Surrogate-model predictions for real and hypothetical materials (not calculations)

[ML-DFT-r2SCAN] BeGa2Si2O8 (I41/acd): electronic part of the relative permittivity at the r²SCAN level = 3.23